Task: estimate the ML-DFT-r2SCAN result for NiSO3 (Pnma).
Answer: bulk modulus B 110 GPa